Surrogate-model predictions for materials that may not exist.

[ML-r2SCAN on a learned potential's paths] ordered Mg1.5Zn4.5PtS8 (R3m, No. 160), magnesium diffusing interstitially, ion charge: 1, path: the easiest: activation barrier for hopping = 0.85 eV